Approximate values: calculated results with some random noise added.

The approximate dielectric-dependent hybrid with spin–orbit coupling functional places the valence band offset (first layer relative to the second layer) for the junction between yttrium scandate and sodium niobate on NaNbO3(001) at about 0.1 eV.
Our approximate PBE0 estimate of the ε(0/+) − E_v for C_O-C_O in baddeleyite-type HfO2 (remark: a level of C_O–C_O may be missing) is 3.88 eV.
According to approximate r²SCAN, the E_a for diffusion for V_Mo-mediated Ni_Mo diffusion in bcc Mo (Im-3m) equals 4.49 eV.
This section concerns O on N's site next to Sc on Al's site in wurtzite AlN (P63mc), whose complex binding energy (O_N⁺ + Sc_Al⁰ ⇌ (O_N-Sc_Al)⁺, energy released on pairing) in approximate HSE is about 0.62 eV.
Method: approximate HSE; property: complex binding energy (Fermi energy at the valence band edge, energy released on pairing); structure: Al on Ga's site next to interstitial O in InGaZnO4 (P2/m, an ordered alloy); value: about 0.5 eV.
The approximate HSE E_c − ε(+/2+) for Zr_Al-Si_Al in 2H-AlN is 1.53 eV.
For the energy of segregation from the bulk of C_Si on the film side of the a-Ti0.50(Si,Ge)0.50/Si0.5Ge0.5 contact (wide sample 3, site 7, neighbors: 7 Ti + 2 Ge + 1 Si), approximate r²SCAN (VASP, relaxed) yields about -0.9 eV.
The approximate r²SCAN ε(0/+) − E_v for Ge on C's site next to Sn on C's site in C (Fd-3m) (remark: Ge_C–Sn_C(+1) may not be converged; Ge_C–Sn_C(0) may not be converged) is about 0.9 eV.
At the approximate r²SCAN level, the ε(0/+) − E_v for Te_Si-Se_Si in diamond cubic Si (Fd-3m) is about 0.98 eV.
Question: For Ta migration by the vacancy mechanism in Co (P63/mmc, hcp, on Co's site, paired with a vacancy of Co), what is the E_a for diffusion in approximate r²SCAN? Answer: 2.23 eV.
Applied to Ag hopping between interstitial positions in α-quartz GeO2 (P3121, q=+1), approximate r²SCAN gives the migration energy barrier along the [0 0 1] direction as about 0.07 eV.
The valence band offset (film relative to the substrate) obtained with approximate r²SCAN+rVV10 with HSE06 band edges for the CsCl-type thallium chloride (110)/tetragonal Ga2AsP(100) [zincblende (110)] heterointerface is about -2.05 eV.
Checked the approximate r²SCAN+rVV10 with HSE06 band edges valence band offset (bottom layer relative to the top layer) for monolayer W0.75Mo0.25S2 stacked on monolayer hafnium diselenide (remark: this method failed a lab check: barrier for holes) and got about -0.15 eV.
As for Zr migration by the interstitial mechanism in HfO2 (P21/c, monoclinic, charge +4), the upper-bound migration barrier for 3D percolation with approximate r²SCAN comes out at 2.37 eV.
What does approximate r²SCAN+rVV10 with HSE06 band edges give for the valence band offset (film relative to the substrate) of Pn-3m SiC2N4(111) on R-3c TeO3(0001)? 2.64 eV.
For the vacancy formation energy of V_Ta-mediated Ti_Ta diffusion in bcc Ta (Im-3m), approximate r²SCAN yields about 3.44 eV.
